Q: What does ML-r2SCAN+rVV10 give for Re2Pt3Pb5Cl30 (Cm)?
A: The predicted minimum vertical gap between the valence and conduction bands is 0.9 eV.

Task: estimate the ML-DFT (r2SCAN) result for ScLiSn2 (Amm2).
Answer: real relative permittivity (n² − k²) at 633 nm 3

Q: What does ML-r2SCAN, against HSE06's band edges give for interstitial H in B2AsP (I-42d)?
A: The deepest defect energy level (above the VBM or below the CBM, whichever is closer) is 0.8 eV.

Q: What does ML-DFT (r2SCAN) give for Sc2MnGe2 (P4/mbm)?
A: The optical reflectivity R at 650 nm is 45 %.

Q: What does ML-r2SCAN with HSE06's shift give for glassy Sn₀.₆₇In₀.₂₈Ga₀.₀₅O₁.₈₃₅ (remark: a learned potential made the glass; this method failed a lab check)?
A: The refractive index (633 nm) is 2.09.

Task: estimate the ML-DFT (r2SCAN) result for barium lanthanum tin fluoride (BaLa₅SnF₄) (Pm).
Answer: elastic modulus c33 76 GPa

Task: estimate the ML-hybrid DFT (HSE06) result for V₂Te₂O₉ (Fdd2).
Answer: normal-incidence reflectance below the band gap 0.13

Task: estimate the ML-r2SCAN+rVV10 result for bismuth tin sulfide (Bi₂SnS₄) (C2/m).
Answer: dE_g/dP -64 meV/GPa

Q: What does ML-r2SCAN+rVV10 give for BaAu₂InSe₃S (P1)?
A: The elastic modulus c33 is 54 GPa.

Q: What does ML-DFT (r2SCAN) give for a (001) slab of copper actinium gallium selenide (Cu₂AcGaSe₄) (I4̄2m)?
A: The direction-averaged surface stress (tensile positive) is 0.4 N/m.

Q: What does ML-r2SCAN+U give for manganese copper fluoride (MnCuF₅) (C2/c)?
A: The logarithmic volume derivative of the magnetic moment is 0.0.

Q: What does ML-r2SCAN+rVV10 give for Er4Cd3SiRh4 (C2/m) (remark: 4f moments left out)?
A: The net magnetization is 0.00 μ_B/atom.